Ca10Zn44Ga15Ag2Au6 (space group No. 12)
functional: ML-DFT (r2SCAN)
C13: 46 GPa

Zr6RhAl2 (space group P-62m)
functional: ML-DFT (r2SCAN)
C13: 77 GPa

Zn4InAg2Pd (space group No. 146)
functional: ML-DFT (r2SCAN)
C13: 71 GPa

IrZn4C3 (space group No. 1)
functional: ML-DFT (r2SCAN)
C13: 68 GPa

IrPt4Mn5 (space group No. 123)
functional: ML-DFT (r2SCAN)
C13: 147 GPa

La4InZn (space group No. 123)
functional: ML-DFT (r2SCAN)
C13: 28 GPa

Ta3W2Ti3 (space group No. 71)
functional: ML-DFT (r2SCAN)
C13: 142 GPa

Lu4Ni4SnSb2Te3 (space group P-62m)
functional: ML-r2SCAN+rVV10
C13: 56 GPa

Sr2MgSbAs (space group No. 36)
functional: ML-r2SCAN+rVV10 and r2SCAN
C13: 25 GPa

Y4CN (space group No. 12)
functional: ML-DFT (r2SCAN)
C13: 30 GPa

BaPt2P4 (space group No. 70)
functional: ML-DFT (r2SCAN)
C13: 75 GPa

Zr5Mn4Cu (space group No. 123)
functional: ML-DFT (r2SCAN)
C13: 70 GPa

La3B4Si2 (space group No. 12)
functional: ML-DFT (r2SCAN)
C13: 46 GPa

SnAu5Mg (space group No. 119)
functional: ML-DFT (r2SCAN)
C13: 100 GPa

LuOF (space group No. 23)
functional: ML-DFT (r2SCAN)
C13: 103 GPa

CaZrTi8P2O24 (space group P3)
functional: ML-DFT (r2SCAN)
C13: 90 GPa

RhGeAg (space group Pbca)
functional: ML-DFT (r2SCAN)
C13: 109 GPa

Li2MgGeO4 (space group No. 129)
functional: ML-DFT (r2SCAN)
C13: 60 GPa

Ag2CdGeTe4 (space group No. 121)
functional: ML-r2SCAN+rVV10 and r2SCAN
C13: 40 GPa

SrCuO2 (space group P63/mmc)
functional: ML-DFT (r2SCAN)
C13: 48 GPa

LaIrAl4In2 (space group No. 1)
functional: ML-DFT (r2SCAN)
C13: 51 GPa

SrZnSc (space group No. 12)
functional: ML-DFT (r2SCAN)
C13: 20 GPa

Au4MgAs10 (space group No. 160)
functional: ML-DFT (r2SCAN)
C13: 41 GPa

Zn2Ga4Fe3Co2Cu4 (space group R-3)
functional: ML-DFT (r2SCAN)
C13: 70 GPa